Rough figures, taken from calculations and perturbed at random

Q: What does approximate HSE06 give for C_O–V_O pair with charge -2 in θ-Al2O3 (remark: At the highest saddle the closed shell isn't the lowest electronic state)?
A: The energy barrier for diffusion (excluding formation) (along [0 1 0]) is 4.04 eV.

Task: estimate the approximate HSE06 result for the S interstitial, q = +2 in La2O3 (hexagonal).
Answer: migration barrier (within the (0 0 1) plane) 1.16 eV

Q: What does approximate HSE06 give for Lu substituting for Hf next to Lu on the Hf site in m-HfO2 (remark: the host may rearrange around Lu_Hf–Lu_Hf(0))?
A: The binding energy with pair and constituents neutral is 1.49 eV.

Q: What does approximate HSE06 give for a complex of the Ga monovacancy and the In-on-Ga substitution at nearest-neighbour separation in zinc-blende GaAs (remark: In_Ga–v_Ga can rearrange into a lower defect; v_Ga can rearrange into a lower defect)?
A: The association energy for In_Ga(0) + v_Ga(-2) → In_Ga–v_Ga(-2) is 0.46 eV.

Q: What does approximate HSE06 give for C substituting for O with Ge occupying one Ga site as its nearest neighbour in β-Ga2O3?
A: The binding energy associated with C_O(0) + Ge_Ga(+1) → C_O–Ge_Ga(+1) is 0.07 eV.

Task: estimate the approximate HSE06 result for Fe occupying one Ga site with Zn occupying one Ga site as its nearest neighbour in alpha-GaN.
Answer: binding energy when E_F lies at mid-gap -0.49 eV

Task: estimate the approximate r2SCAN result for interstitial H, q = +1 in GeO2 (rutile).
Answer: diffusion barrier (along [0 0 1]) 0.64 eV

Q: What does approximate HSE06 give for the O_N-V_N complex in wurtzite AlN?
A: The position of the +1/0 level above the VBM is 3.57 eV.

Task: estimate the approximate HSE06 result for a vacant O site and Hf at a site normally held by Y side by side in cubic Y2O3 [Ia-3].
Answer: transition level above valence band (0/-1) 5.66 eV

Q: What does approximate HSE06 give for interstitial H next to interstitial O in beta-Si3N4 [P63/m] (remark: the host may rearrange around H_i–O_i(-1))?
A: The -1/-3 thermodynamic level (from VBM) is 5.25 eV.

Task: estimate the approximate HSE06 result for O on C's site next to Sc on Si's site in 4H-SiC.
Answer: energy lowering upon pairing, O_C(+1) + Sc_Si(-1) → O_C–Sc_Si(0) 2.5 eV

Task: estimate the approximate HSE06 result for Sr at a site normally held by Hf next to the Ti_Hf substitutional defect in Hf0.5Zr0.5O2 in hafnia's polar orthorhombic form, with Hf and Zr in alternate (001) planes.
Answer: -3/-4 level, VBM-referenced 5.2 eV